{"compound": "Hf2ZrNi6Ge6", "space_group": "Pm", "method": "ML-r2SCAN", "plasma energy [eV]": 2.7}
{"compound": "bilayer TaCl2", "method": "ML-r²SCAN+rVV10", "remark": "this method failed a lab check", "separation energy per unit area [J m⁻²]": 0.24}
{"compound": "vanadium nitride V2N3", "space_group": "Pnma", "method": "ML-PBEsol", "intrinsic resistivity at 300 K [μΩ·cm]": 83}
{"compound": "amorphous Al51Ta37Y12 oxide", "method": "ML-r²SCAN+rVV10", "remark": "a learned potential made the glass", "energy of formation [eV per atom]": -3.2}
{"compound": "NbB/InAs(001) interface", "method": "ML-r²SCAN with HSE06 band edges", "remark": "this method failed a lab check", "electron Schottky barrier [eV]": -0.3}
{"compound": "amorphous 28.2Al2O3–39.7HfO2–32.1TiO2 (mol%)", "method": "ML-r²SCAN+rVV10", "remark": "a learned potential made the glass", "energy of formation [eV per atom]": -3.4}
{"compound": "LaPtZn2Al intermetallic", "space_group": "Imm2", "method": "ML-r2SCAN", "estimated energy band gap [eV]": 0.0}
{"compound": "silicon disulfide", "space_group": "P-3m1", "system": "(0001) surface plane, from the bulk band edges", "method": "ML-r²SCAN+rVV10", "VBM depth below vacuum [eV]": 6.8}